Estimated by a model fitted to DFT

With surrogate r²SCAN+rVV10, we obtain for Pm-3m BaZrO3(110) with a Pm-3m K3AuO(110) overlayer a work of separation (WoS) of 0.62 J/m2.

With surrogate r²SCAN+rVV10, we obtain for P63/mmc Cr2AlC(0001) on Cmcm YGe3(001) a work of separation (WoS) of 3.47 J/m2.

With surrogate r²SCAN+rVV10, we obtain for P4/mmm FePd(001) with an Im-3m Li(100) overlayer a work of separation (WoS) of 2.51 J/m2.

Calculations on Pnma Cr3C2(101) with a P4/mmm BaNb4O6(100) overlayer with surrogate r²SCAN+rVV10 yield a work of separation (WoS) of 3.56 J/m2.

Calculations on Fm-3m Pd(110) with a Pm-3n Nb3Sn(100) overlayer with surrogate r²SCAN+rVV10 yield a work of separation (WoS) of 5.01 J/m2.

Calculations on Pm-3m ZrRu(100) on Fm-3m SrCl2(111) with surrogate r²SCAN+rVV10 (remark: this method failed a lab check: work of separation) yield a work of separation (WoS) of 0.86 J/m2.

Calculations on R-3m Ba3V2O8(0001) with a C2/m As2Te3(100) overlayer with surrogate r²SCAN+rVV10 yield a work of separation (WoS) of 0.25 J/m2.

With surrogate r²SCAN+rVV10, we obtain for Tl(0001) bonded to B-terminated VB2(0001) (remark: this method has passed no lab check, and failed one on pairs that react) an interfacial cleavage energy of 1.58 J/m2.

With surrogate r²SCAN+rVV10, we obtain for P4/mmm CuAu(110) on Pbcn W2C(101) a work of separation (WoS) of 3.66 J/m2.

With surrogate r²SCAN+rVV10, we obtain for Pm-3m Cu3Au(100) on F-43m SiGe(110) (remark: this method failed a lab check: work of separation) a work of separation (WoS) of 2.81 J/m2.

Calculations on P63/mcm Hf5Si3(0001) with a Fm-3m Co2FeAl(100) overlayer with surrogate r²SCAN+rVV10 yield a work of separation (WoS) of 4.21 J/m2.

With surrogate r²SCAN+rVV10, we obtain for I4/m Zr5Te4(100) with a Pnma CoB(001) overlayer a work of separation (WoS) of 1.93 J/m2.

With surrogate r²SCAN+rVV10, we obtain for P4/mmm NbIr(101) with a Pm-3m FeNi3(110) overlayer a work of separation (WoS) of 4.89 J/m2.

Calculations on P6/mmm MgB2(10-10) with a P6/mmm HfB2(10-11) overlayer with surrogate r²SCAN+rVV10 yield a work of separation (WoS) of 4 J/m2.

Calculations on Fd-3m HfW2(111) with an I4/mmm MoSi2(110) overlayer with surrogate r²SCAN+rVV10 yield a work of separation (WoS) of 5.04 J/m2.

With surrogate r²SCAN+rVV10, we obtain for P63/mmc SrCuAs(0001) with a Fm-3m Ir(110) overlayer (remark: this method failed a lab check: work of separation) a work of separation (WoS) of 1.69 J/m2.

Calculations on Imm2 Cu2SnTe3(101) on Cmcm NbB(010) with surrogate r²SCAN+rVV10 yield a work of separation (WoS) of 2.88 J/m2.

Calculations on Fm-3m Au(100) with a P63/mmc TiSe(10-10) overlayer with surrogate r²SCAN+rVV10 yield a work of separation (WoS) of 1.46 J/m2.

Calculations on P63/mmc Ti2GaC(0001) with a Fddd TiSi2(001) overlayer with surrogate r²SCAN+rVV10 yield a work of separation (WoS) of 4.32 J/m2.

Calculations on Sr(111) bonded to SrO-terminated SrTiO3(001) with surrogate r²SCAN+rVV10 (remark: this method failed a lab check: a work of adhesion's change between two substrates) yield an interfacial cleavage energy of 0.74 J/m2.

With surrogate r²SCAN+rVV10, we obtain for Pm-3m LaZn(100) on Fd-3m Si(110) (remark: this method failed a lab check: work of separation) a work of separation (WoS) of 2.93 J/m2.

Calculations on Pm-3m YbPd(110) with a Fm-3m Al(111) overlayer with surrogate r²SCAN+rVV10 yield a work of separation (WoS) of 2.28 J/m2.

Calculations on Cmc21 ZrGeTe4(010) with a Fm-3m ScS(100) overlayer with surrogate r²SCAN+rVV10 (remark: this method failed a lab check: work of separation) yield a work of separation (WoS) of 0.55 J/m2.

Calculations on Pnma YAlO3(110) with a Pm-3m VIr3(111) overlayer with surrogate r²SCAN+rVV10 (remark: this method failed a lab check: work of separation) yield a work of separation (WoS) of 1.86 J/m2.